Learned estimates of DFT results

the barium aluminum telluride BaAl4Te7 (space group Pmn21) was studied in ML-r2SCAN+rVV10, where its hole effective mass equals 1.1 m0.
SrCaZnAsP (space group Cmc21) was studied in ML-r2SCAN, where its hole effective mass equals 0.5 m0.